Properties predicted by machine learning for possibly hypothetical materials

crystal; symmetry; case; functional; remark; (+/0) level relative to the valence band maximum [eV]
tetragonal AgIn5Te8; P-42m; indium self-interstitial; ML-HSE06; further charges may be stable; 1.10